Surrogate-model predictions

compound; method; work of separation per unit area [J/m^2]
Pbcn FeAl₃Si₂(001)/P4/mmm BaNb₄O₆(001) junction; surrogate r2SCAN+rVV10; 2.17